Calculated results with some random noise added

approximate HSE06 run on baddeleyite-type HfO2, 1NN complex of a single Ca atom replacing Hf with C occupying one O site (remark: the host may rearrange around C_O–Ca_Hf(+1)) finished: energy of the +2/+1 transition below the conduction band bottom = 2.66 eV
approximate r2SCAN run on MgO [Fm-3m], 0 state of C on interstitial sites, rock-salt, unpaired electrons: 2 finished: hopping barrier for long-range diffusion (in all three dimensions) = 2.74 eV
approximate HSE06 run on 4H-SiC [P63mc], S at a site normally held by C next to N on the C sublattice finished: transition level above valence band (+1/0) = 3.53 eV
approximate HSE06 run on theta-Al2O3, V_Al defect with substitutional N on the O site as its nearest neighbour (remark: N_O–v_Al can rearrange into a lower defect; v_Al(-3) may not be converged) finished: pair binding energy for a Fermi level at mid-gap = -0.63 eV
approximate r2SCAN run on WSe2 [P63/mmc], interstitial Br diffusion, bulk 2H, charge -1 (remark: r2SCAN's barrier changed by -0.36 eV from the smaller supercell to the larger, so it may not be converged in the cell's size) finished: diffusion barrier (within the (0 0 1) plane) = 2.1 eV
approximate HSE06 run on 2H-MoS2, rhenium at a molybdenum site paired with a V_S vacancy finished: transition level for +1/0 relative to the VBM = 0.31 eV
approximate HSE06 run on Si2N2O [Cmc21], Al on Si's site next to B on Si's site finished: binding energy for Al_Si(-1) + B_Si(-1) → Al_Si–B_Si(-2) = -0.53 eV
approximate HSE06 run on diamond, Mg on C's site next to a vacancy of C finished: binding energy (positive if they attract) (between neutral defects) = 8.83 eV
approximate HSE06 run on low quartz (SiO2), substitutional Mg on the Si sublattice beside substitutional Ge on the Si sublattice (remark: the host may rearrange around Mg_Si(0)) finished: reaction energy gain for Ge_Si(0) + Mg_Si(0) → Ge_Si–Mg_Si(0) = 0.2 eV
approximate HSE06 run on anatase TiO2 [I41/amd], magnesium replacing a titanium atom paired with nitrogen replacing an oxygen atom finished: complex binding energy, Mg_Ti(-2) + N_O(+4) → Mg_Ti–N_O(+2) = 1.22 eV
approximate HSE06 run on diamond cubic Si, interstitial N atom with the Te_Si substitutional defect as its nearest neighbour finished: equilibrium binding energy at the valence band's top = 0.91 eV
approximate HSE06 run on zinc-blende GaAs, B on Ga's site next to a vacancy of Ga (remark: B_Ga–v_Ga can rearrange into a lower defect) finished: transition level above valence band (-1/-2) = 1.04 eV
approximate HSE06 run on tetragonal SrTiO3, nearest-neighbor pair of the Sr vacancy and F replacing an O atom (remark: sensitive to the host's soft mode; the perfect host can distort, which the reference lacks; the host may rearrange around F_O–v_Sr(+2); a lower state of F_O–v_Sr(+2) may be missing) finished: ε(+2/-1) above the valence band maximum = -0.03 eV
approximate HSE06 run on bixbyite In2O3 [Ia-3], N on O's site next to interstitial H (remark: N_O–H_i(+6) is lower with its parts further apart; N_O–H_i(+6) may not be converged; the host may rearrange around N_O–H_i(+6); N_O(+5) may not be converged) finished: energy released by the reaction N_O(+5) + H_i(+1) → N_O–H_i(+6) = -1.64 eV
approximate HSE06 run on HfZrO4 [Pc], N_O-N_O complex, an ordered alloy finished: +2/+1 level, VBM-referenced = 2.36 eV
approximate HSE06 run on wurtzite GaN [P63mc], B_Ga-S_N pair finished: binding energy evaluated at the valence band's top = 0.63 eV
approximate HSE06 run on CdTe [F-43m], -1 state of As_int, zinc-blende finished: kinetic barrier to long-range diffusion (in all three dimensions) = 0.37 eV
approximate HSE06 run on beta-Ga2O3 [C2/m], vacancy on the O sublattice immediately neighbouring Al at a site normally held by Ga (remark: Al_Ga–v_O(+2) has rearranged away from the named sites) finished: binding energy (positive if they attract) (Fermi level at the host's own trapped hole's level) = 0.22 eV
approximate HSE06 run on crystalline InGaZnO4, with Ga and Zn ordered in rows, Ga vacancy beside Hf substituting for In (remark: Hf_In–v_Ga can rearrange into a lower defect) finished: energy of the -1/-2 transition below the conduction band bottom = 1.87 eV
approximate HSE06 run on cubic ZnTe, extra, interstitial H atom beside P substituting for Te finished: binding energy (positive if they attract) (between neutral defects) = 3.42 eV
approximate HSE06 run on diamond-cubic Ge [Fd-3m], S on Ge's site finished: +1/0 level, VBM-referenced = 0.51 eV